Learned estimates of DFT results for real and hypothetical materials (not simulated directly).

CoAl14 in P42/mnm was studied in ML-DFT (r2SCAN), where its imaginary dielectric function ε2(633 nm) equals 35.